Machine-learning estimates, not calculations

Crystal & Method & Remark & Work of separation [J/m²] \\
\hline
Sr (111) on a Ni$_{2}$Si (101) (Co2Si type) substrate & estimated r²SCAN+rVV10 & this method has passed no lab check, and failed one on pairs that react & 2.29 \\
Pd (111) on a SnO$_{2}$ (101) (rutile type) substrate & estimated r²SCAN+rVV10 & this method failed a lab check: a work of adhesion's change between two substrates & 1.75 \\
BaMoO$_{4}$ (112) covered by Ir$_{3}$Si (110) & estimated r²SCAN+rVV10 & this method failed a lab check: work of separation & 1.23 \\
R-3m BaGeF6(01-12) on Fm-3m LuN(100) & estimated r²SCAN+rVV10 & - & 0.92 \\
Ta$_{2}$O$_{5}$ (110) covered by TlBr (110) & estimated r²SCAN+rVV10 & - & 0.67 \\
RbNdSe$_{2}$ (10$\bar{1}$4) covered by TiW (110) [bcc (110)] & estimated r²SCAN+rVV10 & this method failed a lab check: work of separation & 1.39 \\
MgAu (100) covered by TaB (010) & estimated r²SCAN+rVV10 & - & 4.1 \\
I-43d Y2C3(110) on Pnma LaYO3(100) & estimated r²SCAN+rVV10 & this method failed a lab check: work of separation & 1.78 \\
Pm-3n Nb3Pt(111) on I41/amd CaCrO4(100) & estimated r²SCAN+rVV10 & this method failed a lab check: work of separation & 3.2 \\
C2/m TaTe2(20-1) on C2/m Zn2V2O7(110) & estimated r²SCAN+rVV10 & this method failed a lab check: work of separation & 0.28 \\
ZnRh$_{2}$O$_{4}$ (100) covered by InGaSb$_{2}$ (001) [zincblende (100)] & estimated r²SCAN+rVV10 & - & 2.23 \\
Na$_{2}$O (110) covered by ZrSi$_{2}$ (001) & estimated r²SCAN+rVV10 & this method failed a lab check: work of separation & 1.32 \\
NiSb$_{2}$ (110) covered by Ag (111) & estimated r²SCAN+rVV10 & - & 1.79 \\
Ta (111) covered by Co$_{2}$FeAl (111) & estimated r²SCAN+rVV10 & - & 5.23 \\
Co$_{2}$B (211) covered by TiAlN$_{2}$ (001) [rock salt (100)] & estimated r²SCAN+rVV10 & - & 2.97 \\
KNbO$_{3}$ (100) covered by K$_{2}$MgH$_{4}$ (001) & estimated r²SCAN+rVV10 & - & 0.32 \\
NdHg (110) covered by Zr$_{5}$Te$_{4}$ (100) & estimated r²SCAN+rVV10 & - & 1.29 \\
AlNbO$_{4}$ (001) covered by ScGe (010) & estimated r²SCAN+rVV10 & this method failed a lab check: work of separation & 1.04 \\
ZnSiAs$_{2}$ (110) covered by Hf$_{5}$Te$_{4}$ (100) & estimated r²SCAN+rVV10 & this method failed a lab check: work of separation & 0.9 \\
CdAs$_{2}$ (110) covered by Ti$_{2}$N (110) & estimated r²SCAN+rVV10 & this method failed a lab check: work of separation & 3.4 \\
CoSn (0001) covered by IrO$_{2}$ (110) & estimated r²SCAN+rVV10 & - & 2.71 \\
SrMg$_{2}$Sb$_{2}$ (10$\bar{1}$1) covered by Ta (110) & estimated r²SCAN+rVV10 & this method failed a lab check: work of separation & 1.58 \\
P-6m2 MoP(0001) on P63/mmc CuS(0001) & estimated r²SCAN+rVV10 & - & 4.31 \\
Cmcm FeAl6(001) on F-43m TiCoSb(110) & estimated r²SCAN+rVV10 & this method failed a lab check: work of separation & 2.61 \\